Predictions of a model fitted to DFT for known or invented materials:

We ran ML-r²SCAN on Fe$_7$Co$_{12}$Ti$_2$ [P$\bar{6}$, #174] and found that its saturation magnetization is 1.834 T.

We ran ML-r²SCAN on Rh$_5$Pd$_{18}$Sn$_3$Cu$_{12}$La [I4mm, #107] and found that its R at λ = 633 nm is 62.1 %.

We ran ML-r²SCAN on TiLaPGe$_2$ [I$\bar{4}$m2, #119] and found that its E$_{form}$ (SOC) is -0.91 eV/atom.

When ordered Fe$_4$Br$_{2.5}$Cl$_{2.5}$O$_3$ [P$\bar{1}$, #2] is calculated with ML-r²SCAN+U shifted to the HSE06 gap, the static electronic birefringence is 0.191.

We ran ML-r²SCAN on Co$_3$Fe$_8$V$_{21}$Y$_2$ [Immm, #71] and found that its compressional wave velocity is 5.94 km/s.

We ran ML-r²SCAN+rVV10 with HSE06 band edges on H vacancy in C15H18Br2O2S [P-1] (remark: further charges may be stable) and found that its (+1/0) donor level below the conduction band is 3.80 eV.

We ran ML-r²SCAN+rVV10 shifted to the HSE06 gap on ScTlGeCl$_6$ [P312, #149] and found that its threshold energy for direct absorption of 1 per micrometer is 4.23 eV.

When a (100) slab of Sc$_4$B$_2$Zn [Cmcm, #63] is calculated with ML-r²SCAN, the isotropic part of the surface stress tensor (positive for tension) is 1.06 N/m.

When the Si$_{0.78125}$Ge$_{0.1875}$Sn$_{0.03125}$/Si heterojunction (substrate: Si$_{0.75}$Ge$_{0.25}$(001)) is calculated with ML-HSE06 with spin–orbit coupling, the predicted band gap E$_g$ of the first layer is 0.95 eV.

We ran ML-r²SCAN on Ni$_2$ScO$_4$ [P2/m, #10] and found that its largest atomic magnetic moment is 1.57 μB.

We ran ML-r²SCAN shifted to the HSE06 gap on MoPr$_2$Te$_4$O$_{14}$ [P$\bar{1}$, #2] and found that its double refraction for 589 nm light is 0.099.

We ran ML-r²SCAN+U on CrSc$_2$CoO$_6$ [P$\bar{1}$, #2] and found that its saturation magnetization is 0.004 T.